Neural-network predictions for real and hypothetical materials:

ML-DD-r2SCANH with spin-orbit coupling run on Rb2C2S4 (Pbam) finished: predicted energy gap = 4.1 eV
ML-r2SCAN+rVV10 run on orthorhombic BaTiO3 (100)/orthorhombic SrHfO3 (010) stack (remark: this method failed a lab check) finished: work of separation W_sep = 3.1 J m-2